{"formula": "silver selenide (102)", "sg": "Cmcm", "case": "from the bulk band edges", "xc": "ML-r²SCAN", "IP [eV]": 5.5}
{"formula": "SrMn2As2 (101)", "sg": "I4/mmm", "case": "from the bulk band edges", "xc": "ML-HSE06", "IP [eV]": 4.7}
{"formula": "C9H7ICuN3O2 (103)", "sg": "P-1", "case": "from the bulk band edges", "xc": "ML-r²SCAN+rVV10", "IP [eV]": 4.6}
{"formula": "Cd2FeI6 (10-11)", "sg": "P-31m", "case": "from the bulk band edges", "xc": "ML-HSE06", "IP [eV]": 6.7}
{"formula": "Cu2CdHfS4 (201)", "sg": "P-42m", "case": "from the bulk band edges", "xc": "ML-r²SCAN+rVV10", "IP [eV]": 5.5}
{"formula": "MnAsO4·H2O (010)", "sg": "C2/c", "case": "from the bulk band edges", "xc": "ML-HSE06", "IP [eV]": 8.9}
{"formula": "yttrium(III) sulfide (101)", "sg": "Pnma", "case": "from the bulk band edges", "xc": "ML-HSE06", "IP [eV]": 6.1}
{"formula": "ZnPt2O3 (001)", "sg": "I-4m2", "case": "from the bulk band edges", "xc": "ML-r²SCAN+U", "IP [eV]": 5.5}
{"formula": "Si2SO7", "sg": "Pmn21", "case": "(110) surface, from the bulk band edges", "xc": "ML-HSE06", "IP [eV]": 10.6}
{"formula": "iron oxychloride (102)", "sg": "Pmmn", "case": "from the bulk band edges", "xc": "ML-r²SCAN+U", "IP [eV]": 7.8}
{"formula": "La2NiPuO6 (10-1)", "sg": "P2_1/c", "case": "from the bulk band edges", "xc": "ML-HSE06", "IP [eV]": 5.5}
{"formula": "C9H14O3 (221)", "sg": "P-1", "case": "from the bulk band edges", "xc": "ML-r²SCAN", "IP [eV]": 5.9}
{"formula": "Cs3Cu3Mo2I15 (001)", "sg": "Cm", "case": "from the bulk band edges", "xc": "ML-HSE06", "IP [eV]": 6.1}
{"formula": "LAO (121)", "sg": "Imma", "case": "from the bulk band edges", "xc": "ML-HSE06", "IP [eV]": 7.4}
{"formula": "SnSb6Pb3Cl2O16 (100)", "sg": "Pnma", "case": "from the bulk band edges", "xc": "ML-r²SCAN", "IP [eV]": 6.1}
{"formula": "NaMnBi2S2", "sg": "P-4", "case": "(111) surface, from the bulk band edges", "xc": "ML-HSE06", "IP [eV]": 4.7}